Estimates, from a fitted model

Columns: ML-estimated atomic volume [Å³]; ML-estimated total thermal conductivity [W/(m K)]; ML-estimated Debye temperature θ_D [K]
Rb2Li14Zr3O14 10.8, 2.37, 590
H6Au6CO6 13.1, 1.56, 170
Sc5Cl8O 21, 1.25, 300
BaH7C2BO8 10.3, 1.27, 310
orthorhombic Si3H3IO2 [#64] 18.4, 3.56, 220
Y2InAu 25, 15.4, 230
Ge2Se4As6O25 13.5, 2.45, 340
BaSnGe3O8.2S0.8 16.3, 2.38, 370